Estimated by a model fitted to DFT

Q: What does ML-estimated r2SCAN+rVV10 give for rhombohedral RbLaO2(10-14) on top of tetragonal Si3Ge(112) [diamond structure (110)]?
A: The interfacial work of separation is 0.77 J/m^2.

Q: What does ML-estimated r2SCAN+rVV10 give for R-3m PtTe(0001) on P-6m2 NbN(10-10)?
A: The interfacial work of separation is 0.51 J/m^2.

Q: What does ML-estimated r2SCAN+rVV10 give for hexagonal MgB2(10-11) on top of cubic PbS(110) (remark: this method failed a lab check: work of separation)?
A: The interfacial work of separation is 1.49 J/m^2.

Q: What does ML-estimated r2SCAN+rVV10 give for antifluorite Ir2P(111) on top of hexagonal YCu5(10-10)?
A: The interfacial work of separation is 3.5 J/m^2.

Task: estimate the ML-estimated r2SCAN+rVV10 result for orthorhombic Pd3B(001) on top of orthorhombic YAlO3(001) (remark: this method failed a lab check: work of separation).
Answer: interfacial work of separation 1.75 J/m^2

Q: What does ML-estimated r2SCAN+rVV10 give for cubic Nb3Sn(110) on top of cubic BaZrO3(100) (remark: this method failed a lab check: work of separation)?
A: The interfacial work of separation is 2.06 J/m^2.

Q: What does ML-estimated r2SCAN+rVV10 give for rhombohedral YOF(0001) on top of cubic Cs2GeF6(111)?
A: The interfacial work of separation is 0.24 J/m^2.

Q: What does ML-estimated r2SCAN+rVV10 give for orthorhombic Ru4Si3(010) on top of trigonal Cs2PtC2(10-10) (remark: this method failed a lab check: work of separation)?
A: The interfacial work of separation is 0.78 J/m^2.

Task: estimate the ML-estimated r2SCAN+rVV10 result for tetragonal YB4(110) on top of tetragonal LaOCl(001) (remark: this method failed a lab check: work of separation).
Answer: interfacial work of separation 0.87 J/m^2

Task: estimate the ML-estimated r2SCAN+rVV10 result for orthorhombic CoGe2(201) on top of orthorhombic OsAs2(010) (remark: this method failed a lab check: work of separation).
Answer: interfacial work of separation 1.86 J/m^2

Task: estimate the ML-estimated r2SCAN+rVV10 result for hexagonal Co(0001) on top of fluorite-type PtIn2(111).
Answer: interfacial work of separation 2.09 J/m^2

Task: estimate the ML-estimated r2SCAN+rVV10 result for trigonal IrGe4(0001) on top of ζ-Fe2N-type W2C(101).
Answer: interfacial work of separation 3.77 J/m^2

Task: estimate the ML-estimated r2SCAN+rVV10 result for cubic V3Si(111) on top of trigonal La2O3(0001) (remark: this method failed a lab check: work of separation).
Answer: interfacial work of separation 2.61 J/m^2

Task: estimate the ML-estimated r2SCAN+rVV10 result for hexagonal TaS2(0001) on top of cubic GaSb(111)B (remark: this method failed a lab check: work of separation).
Answer: interfacial work of separation 0.64 J/m^2

Q: What does ML-estimated r2SCAN+rVV10 give for monoclinic Ni3Sn4(100) on top of tetragonal Co2B(101)?
A: The interfacial work of separation is 3.6 J/m^2.

Q: What does ML-estimated r2SCAN+rVV10 give for Pm-3m NbIr3(100) on Fm-3m NbN(100)?
A: The interfacial work of separation is 3.87 J/m^2.